Values estimated by a neural network for materials that may not exist (not calculations).

Calculations on bilayer HfSb2Br4 with ML-r2SCAN+rVV10 (remark: this method failed a lab check) yield a work of separation of 0.213 J m⁻².
With ML-r2SCAN+rVV10, we obtain for bilayer MoI2 (remark: this method failed a lab check) a work of separation of 0.221 J m⁻².
Calculations on the HfNI bilayer (space group No. 59) with ML-r2SCAN+rVV10 (remark: this method failed a lab check) yield a work of separation of 0.277 J m⁻².
With ML-r2SCAN+rVV10, we obtain for bilayer TaSe2 (remark: this method failed a lab check) a work of separation of 0.359 J m⁻².
Calculations on bilayer GeS2 with ML-r2SCAN+rVV10 (remark: this method failed a lab check) yield a work of separation of 0.243 J m⁻².
With ML-r2SCAN+rVV10, we obtain for a two-layer TiTaS$_{4}$ slab (remark: this method failed a lab check) a work of separation of 0.339 J m⁻².
With ML-r2SCAN+rVV10, we obtain for a two-layer V$_{2}$NiSe$_{6}$ slab (remark: this method failed a lab check) a work of separation of 0.365 J m⁻².
Calculations on a two-layer CaPSe$_{3}$ slab with ML-r2SCAN+rVV10 (remark: this method failed a lab check) yield a work of separation of 0.215 J m⁻².
Calculations on bilayer Bi2Te2S with ML-r2SCAN+rVV10 (remark: this method failed a lab check) yield a work of separation of 0.289 J m⁻².
With ML-r2SCAN+rVV10, we obtain for a two-layer Nb$_{2}$Te$_{6}$Cl slab (remark: this method failed a lab check) a work of separation of 0.319 J m⁻².
Calculations on bilayer TcCl3 with ML-r2SCAN+rVV10 (remark: this method failed a lab check) yield a work of separation of 0.226 J m⁻².
Calculations on a two-layer CuCl(OH) slab with ML-r2SCAN+rVV10 (remark: this method failed a lab check) yield a work of separation of 0.449 J m⁻².
Calculations on a two-layer ThNI slab with ML-r2SCAN+rVV10 (remark: this method failed a lab check) yield a work of separation of 0.277 J m⁻².
With ML-r2SCAN+rVV10, we obtain for a two-layer BiS$_{2}$ slab (remark: this method failed a lab check) a work of separation of 0.374 J m⁻².
Calculations on a two-layer ScCl$_{3}$ slab with ML-r2SCAN+rVV10 (remark: this method failed a lab check) yield a work of separation of 0.162 J m⁻².
With ML-r2SCAN+rVV10, we obtain for a two-layer PdSI$_{2}$ slab (remark: this method failed a lab check) a work of separation of 0.280 J m⁻².
With ML-r2SCAN+rVV10, we obtain for a two-layer PbBi$_{2}$S$_{4}$ slab (remark: this method failed a lab check) a work of separation of 0.280 J m⁻².
With ML-r2SCAN+rVV10, we obtain for bilayer SiPO3H (remark: this method failed a lab check) a work of separation of 0.213 J m⁻².
Calculations on a two-layer ThSe$_{3}$ slab with ML-r2SCAN+rVV10 (remark: this method failed a lab check) yield a work of separation of 0.277 J m⁻².
With ML-r2SCAN+rVV10, we obtain for a two-layer FePS$_{3}$ slab (remark: this method failed a lab check) a work of separation of 0.269 J m⁻².
With ML-r2SCAN+rVV10, we obtain for a two-layer BaSb$_{2}$F$_{12}$ slab (remark: this method failed a lab check) a work of separation of 0.284 J m⁻².
With ML-r2SCAN+rVV10, we obtain for a two-layer Hf$_{6}$AgSe$_{6}$ slab (remark: this method failed a lab check) a work of separation of 0.445 J m⁻².
Calculations on a two-layer TiVS$_{4}$ slab with ML-r2SCAN+rVV10 (remark: this method failed a lab check) yield a work of separation of 0.345 J m⁻².
With ML-r2SCAN+rVV10, we obtain for a two-layer CoBi$_{2}$O$_{3}$Br$_{2}$ slab (remark: this method failed a lab check) a work of separation of 0.312 J m⁻².
Calculations on a two-layer Zr$_{2}$PS$_{2}$ slab with ML-r2SCAN+rVV10 (remark: this method failed a lab check) yield a work of separation of 0.327 J m⁻².
Calculations on a two-layer Mn$_{3}$Te$_{4}$ slab with ML-r2SCAN+rVV10 (remark: this method failed a lab check) yield a work of separation of 0.505 J m⁻².
Calculations on a two-layer CrCu$_{2}$Se$_{4}$ slab with ML-r2SCAN+rVV10 (remark: this method failed a lab check) yield a work of separation of 0.354 J m⁻².
With ML-r2SCAN+rVV10, we obtain for bilayer PbBi2Te4 (remark: this method failed a lab check) a work of separation of 0.307 J m⁻².
With ML-r2SCAN+rVV10, we obtain for a two-layer PdCl$_{2}$ slab (remark: this method failed a lab check) a work of separation of 0.258 J m⁻².
With ML-r2SCAN+rVV10, we obtain for a two-layer CdOI$_{2}$ slab (remark: this method failed a lab check) a work of separation of 0.227 J m⁻².
With ML-r2SCAN+rVV10, we obtain for a two-layer SiAs$_{2}$Te$_{6}$ slab (remark: this method failed a lab check) a work of separation of 0.339 J m⁻².